| Crystal | Space group | System | Method | Result |
|---|---|---|---|---|
| hexagonal Zr₅CoPb₃(101̄1) surface | P6₃/mcm | - | ML-r2SCAN meta-GGA | electron work function 3.75 eV |
| tetragonal Zr₃ScCu₄ | P4/mmm | single Sc ↔ Zr site swap, charge: 0 | ML-r2SCAN meta-GGA | site-exchange energy for two neighboring atoms -0.11 eV |